Estimated by a model fitted to DFT

Formula & Theory & Remark & Work of separation [J/m²] \\
\hline
hexagonal chromium aluminum carbide (0001)/hexagonal aluminum nitride (11-20) interface & surrogate r²SCAN+rVV10 & this method failed a lab check: work of separation & 2.84 \\
monoclinic tantalum triselenide (10-1)/face-centered cubic rhodium(111) interface & surrogate r²SCAN+rVV10 & - & 1.23 \\
face-centered cubic aluminum(111)/tetragonal Cs2HgO2(001) interface & surrogate r²SCAN+rVV10 & this method failed a lab check: work of separation & 0.36 \\
Pnma LaGaO3(001) on Fm-3m KF(100) & surrogate r²SCAN+rVV10 & - & 0.49 \\
hexagonal ruthenium(0001)/triclinic CaGe2O5(010) interface & surrogate r²SCAN+rVV10 & this method failed a lab check: work of separation & 1 \\
cubic ZrMo2(100)/hexagonal zinc oxide (11-20) interface & surrogate r²SCAN+rVV10 & this method failed a lab check: work of separation & 3.01 \\
Pm-3m ScF3(100) on F-43m InP(110) & surrogate r²SCAN+rVV10 & - & 0.7 \\
orthorhombic tetraindium triselenide (010)/tetragonal lead titanate (100) interface & surrogate r²SCAN+rVV10 & - & 0.34 \\
I4/mcm Nb5Si3(100) on Fm-3m LaTe(100) & surrogate r²SCAN+rVV10 & - & 2.06 \\
Pt3Sn(111) on Sr-ended SrMoO3(001) (cubic perovskite structure) & surrogate r²SCAN+rVV10 & this method has passed no lab check, and failed one on pairs that react & 1.55 \\
Si-terminated pentatungsten trisilicide (110) covered by cobalt(0001) & surrogate r²SCAN+rVV10 & this method has passed no lab check, and failed one on pairs that react & 4.2 \\
orthorhombic Cu2SnTe3(101)/cubic cesium hexachloroplumbate(IV) (111) interface & surrogate r²SCAN+rVV10 & this method failed a lab check: work of separation & 0.8 \\
tetragonal NbRu(101)/rutile-type ruthenium dioxide (100) interface & surrogate r²SCAN+rVV10 & - & 4.74 \\
Fm-3m Pt(111) on Immm CsO(010) & surrogate r²SCAN+rVV10 & this method failed a lab check: work of separation & 0.93 \\
body-centered cubic vanadium(100)/rhombohedral RbErS2(10-14) interface & surrogate r²SCAN+rVV10 & this method failed a lab check: work of separation & 1.3 \\
rhombohedral strontium nitride iodide (0001)/rhombohedral RbSmSe2(10-14) interface & surrogate r²SCAN+rVV10 & - & 0.2 \\
hexagonal niobium diboride (0001)/B35 CoSn(0001) interface & surrogate r²SCAN+rVV10 & - & 5.37 \\
orthorhombic copper germanide (001)/4H-CdBr2(0001) interface & surrogate r²SCAN+rVV10 & this method failed a lab check: work of separation & 0.29 \\
monoclinic niobium ditelluride (10-1)/tetragonal zirconium silicon sulfide (001) interface & surrogate r²SCAN+rVV10 & - & 0.37 \\
tetragonal Nb3Si2(111)/rhombohedral PdCoO2(0001) interface & surrogate r²SCAN+rVV10 & - & 5.34 \\
tetragonal Nb3B2(100)/trigonal silicon ditelluride (0001) interface & surrogate r²SCAN+rVV10 & - & 2.61 \\
Fm-3m HoTe(100) on P-3m1 BaMg2As2(10-11) & surrogate r²SCAN+rVV10 & this method failed a lab check: work of separation & 0.74 \\
body-centered cubic tantalum(110)/face-centered cubic aluminum(100) interface & surrogate r²SCAN+rVV10 & - & 4.4 \\
hexagonal NdGa2(10-11)/cubic barium fluoride (111) interface & surrogate r²SCAN+rVV10 & this method failed a lab check: work of separation & 0.68 \\
hexagonal molybdenum phosphide (10-10)/orthorhombic strontium hydride (011) interface & surrogate r²SCAN+rVV10 & this method failed a lab check: work of separation & 1.27 \\
D0a Cu3Al(001)/rhombohedral PdCoO2(01-12) interface & surrogate r²SCAN+rVV10 & - & 2.18 \\
I4/m Nb4N5(100) on P63mc BeO(11-20) & surrogate r²SCAN+rVV10 & this method failed a lab check: work of separation & 1.22 \\
Cmcm Pd3S(001) on Pnma Ru2Si(100) & surrogate r²SCAN+rVV10 & - & 3.45 \\
hexagonal carbon(0001)/antifluorite sodium telluride (110) interface & surrogate r²SCAN+rVV10 & this method failed a lab check: work of separation & 0.22 \\
Cu3Au-type VIr3(111)/face-centered cubic palladium(111) interface & surrogate r²SCAN+rVV10 & - & 4.94 \\
face-centered cubic platinum(110)/half-Heusler LiAlGe(110) interface & surrogate r²SCAN+rVV10 & this method failed a lab check: work of separation & 3.94 \\
tetragonal Ta4N5(001)/cubic MgAg(110) interface & surrogate r²SCAN+rVV10 & - & 1.65 \\